Machine-learning estimates, not calculations

rhombohedral NaTlO2(10-14) grown on orthorhombic Au2O3(100) / ML-estimated r²SCAN+rVV10 / work of interfacial separation: 0.96 J/m2
hexagonal Ti3Se4(10-10) grown on cubic VH2(110) / ML-estimated r²SCAN+rVV10 / work of interfacial separation: 1.7 J/m2
P-62m Pd2Si(0001) on P63/mmc K3P(0001) / ML-estimated r²SCAN+rVV10 (remark: this method failed a lab check: work of separation) / work of interfacial separation: 0.78 J/m2
P63/mmc Ti2AlN(10-10) on Fd-3m HfMo2(110) / ML-estimated r²SCAN+rVV10 / work of interfacial separation: 2.98 J/m2
P-3m1 Co2AlSi2(11-20) on Pm-3m VRh3(110) / ML-estimated r²SCAN+rVV10 / work of interfacial separation: 4.36 J/m2
orthorhombic Cu2SnTe3(010) grown on tetragonal LaOBr(001) / ML-estimated r²SCAN+rVV10 (remark: this method failed a lab check: work of separation) / work of interfacial separation: 0.21 J/m2
cubic AuZn(110) grown on orthorhombic ScSi(001) / ML-estimated r²SCAN+rVV10 / work of interfacial separation: 2.42 J/m2
tetragonal XeF2(101) grown on tetragonal AgTcO4(112) / ML-estimated r²SCAN+rVV10 / work of interfacial separation: 0.3 J/m2
Ti-terminated Ti2AlN(0001) covered by Zn(0001) / ML-estimated r²SCAN+rVV10 (remark: this method has passed no lab check, and failed one on pairs that react) / work of separation (WoS): 3.43 J/m2
tetragonal MgH2(100) grown on monoclinic Lu2WO6(001) / ML-estimated r²SCAN+rVV10 / work of interfacial separation: 1.73 J/m2
cubic TiC(100) grown on tetragonal CuBSe2(110) / ML-estimated r²SCAN+rVV10 (remark: this method failed a lab check: work of separation) / work of interfacial separation: 0.72 J/m2
tetragonal Hf3Si2(110) grown on cubic Pd3Sn(111) / ML-estimated r²SCAN+rVV10 / work of interfacial separation: 3.89 J/m2
PbFCl-type CaHBr(001) grown on cubic NaCl(100) / ML-estimated r²SCAN+rVV10 / work of interfacial separation: 0.34 J/m2
cubic TmAu(111) grown on cubic PbSe(111) / ML-estimated r²SCAN+rVV10 (remark: this method failed a lab check: work of separation) / work of interfacial separation: 1.94 J/m2
orthorhombic YCuS2(100) grown on tetragonal NdOBr(001) / ML-estimated r²SCAN+rVV10 / work of interfacial separation: 0.35 J/m2
I-42m Ag2ZnSnS4(001) on Pm-3m SrTiO3(100) / ML-estimated r²SCAN+rVV10 / work of interfacial separation: 0.84 J/m2
trigonal ZrTe2(0001) grown on rhombohedral RbHoO2(10-14) / ML-estimated r²SCAN+rVV10 (remark: this method failed a lab check: work of separation) / work of interfacial separation: 0.39 J/m2
B27-TiB(001) grown on cubic V3Sb(100) / ML-estimated r²SCAN+rVV10 / work of interfacial separation: 4.47 J/m2
tetragonal W2B(101) grown on orthorhombic Y3Ge4(001) / ML-estimated r²SCAN+rVV10 / work of interfacial separation: 3.57 J/m2
P63/mmc Cr2AlC(10-10) on Cmcm VB(010) / ML-estimated r²SCAN+rVV10 / work of interfacial separation: 4.11 J/m2
δ-Ni2Si(100) grown on α-Ga(001) / ML-estimated r²SCAN+rVV10 / work of interfacial separation: 2.65 J/m2
NbO(110) covered by La(111) / ML-estimated r²SCAN+rVV10 (remark: this method has passed no lab check, and failed one on pairs that react) / work of separation (WoS): 3 J/m2
cubic CoGa(110) grown on orthorhombic BaPd(010) / ML-estimated r²SCAN+rVV10 / work of interfacial separation: 1.39 J/m2
cubic AlAs(111)B grown on trigonal Ge2As2Te5(0001) / ML-estimated r²SCAN+rVV10 / work of interfacial separation: 0.65 J/m2